The (10-3) surface of monoclinic Be3N5PSi [C2] was studied in ML-DFT-r2SCAN, where its E_vac − E_VBM equals 6.01 eV.
Within ML-r2SCAN+U+rVV10, the (001) surface of monoclinic sodium cuprate(III) [P21/m] is found to have an E_vac − E_VBM of 4.17 eV.
The (100) surface of monoclinic K2O7Pu2 [C2/c] was studied in ML-DFT-r2SCAN, where its E_vac − E_VBM equals 3.91 eV.
Within ML-DFT-r2SCAN, the (010) surface of LiCdAlTe3 [Cm] is found to have an E_vac − E_VBM of 5.65 eV.
The (311) surface of monoclinic C2H3InO5 [Pc] was studied in ML-r2SCAN+rVV10, where its E_vac − E_VBM equals 6.96 eV.
Within ML-r2SCAN+rVV10, the (001) surface of GeO(SO4) [Pnma] is found to have an E_vac − E_VBM of 8.90 eV.
Within ML-r2SCAN+rVV10, the (100) surface of monoclinic Br4I8K2Rb4Sn3 [P21] is found to have an E_vac − E_VBM of 5.36 eV.
Within ML-r2SCAN+rVV10, the (001) surface of triclinic Br2SnTe [P-1] is found to have an E_vac − E_VBM of 6.48 eV.
Within ML-r2SCAN+rVV10, the (40-1) surface of monoclinic AsErIn2SSe2 [P21] (remark: 4f levels left out) is found to have an E_vac − E_VBM of 5.76 eV.
The (2-21) surface of triclinic AsS6Sc5 [P-1] was studied in ML-DFT-r2SCAN, where its E_vac − E_VBM equals 5.25 eV.
Within ML-DFT-r2SCAN, the (011) surface of orthorhombic CsGaO4Ti [Imma] is found to have an E_vac − E_VBM of 4.51 eV.
Within ML-r2SCAN+rVV10, the (0001) surface of rhombohedral CrRbS2 [R-3m] is found to have an E_vac − E_VBM of 1.42 eV.
The (100) surface of monoclinic Ag2CdMg2Se2Sn [C2] was studied in ML-r2SCAN+rVV10, where its E_vac − E_VBM equals 4.85 eV.
The (001) surface of tetragonal Cu2LiTaTe4 [P-42m] was studied in ML-r2SCAN+rVV10, where its E_vac − E_VBM equals 4.03 eV.
The (10-14) surface of HgMgO2 [R-3m] was studied in ML-r2SCAN+U, where its E_vac − E_VBM equals 5.94 eV.
The (01-13) surface of trigonal ordered Cs0.5Na0.5AgTe [P-3m1] was studied in ML-r2SCAN+rVV10, where its E_vac − E_VBM equals 3.93 eV.
Within ML-DFT-r2SCAN, the (100) surface of monoclinic Bi7O40Sb8ScSr8 [P21/c] is found to have an E_vac − E_VBM of 5.64 eV.
Within ML-DFT-r2SCAN, the (310) surface of cubic dipotassium tetrafluorozincate [Fd-3m] is found to have an E_vac − E_VBM of 6.20 eV.
The (011) surface of orthorhombic BiK3P2S8 [P212121] was studied in ML-r2SCAN+rVV10, where its E_vac − E_VBM equals 5.15 eV.
Within ML-DFT-r2SCAN, the (110) surface of orthorhombic Mg2STe2Zn [Cmc21] is found to have an E_vac − E_VBM of 6.15 eV.
The (100) surface of monoclinic AgF5Si [C2/c] was studied in ML-DFT-r2SCAN, where its E_vac − E_VBM equals 7.16 eV.
Within ML-DFT-r2SCAN, the (010) surface of monoclinic BaGe2MnS6 [C2/c] is found to have an E_vac − E_VBM of 5.42 eV.
Within ML-r2SCAN+rVV10, the (0001) surface of hexagonal dipotassium telluride [P63/mmc] is found to have an E_vac − E_VBM of 2.98 eV.
Within ML-DFT-r2SCAN, the (311) surface of cubic K2NpO6Ta [Fm-3m] is found to have an E_vac − E_VBM of 3.91 eV.
The (10-10) surface of trigonal AlLiP2Se6 [P-31c] was studied in ML-DFT-r2SCAN, where its E_vac − E_VBM equals 5.97 eV.
The (11-1) surface of monoclinic GaMoO3 [C2/c] was studied in ML-r2SCAN+U, where its E_vac − E_VBM equals 5.30 eV.
Within ML-DFT-r2SCAN, the (01-11) surface of trigonal ordered Na0.5Rb1.5S [P-3m1] is found to have an E_vac − E_VBM of 2.97 eV.
Within ML-r2SCAN+rVV10, the (11-22) surface of PtVSbS6 [P312] is found to have an E_vac − E_VBM of 5.75 eV.
The (010) surface of monoclinic CaO2S4Se8Zn13 [Pc] was studied in ML-r2SCAN+rVV10, where its E_vac − E_VBM equals 5.94 eV.
The (010) surface of orthorhombic BaH5Sb [Pbcm] was studied in ML-r2SCAN+rVV10, where its E_vac − E_VBM equals 5.05 eV.
The (112) surface of α-La2O9W2 was studied in ML-DFT-r2SCAN, where its E_vac − E_VBM equals 7.17 eV.
The (100) surface of cubic CrK2O6Ti [Fm-3m] was studied in ML-DFT-r2SCAN, where its E_vac − E_VBM equals 4.56 eV.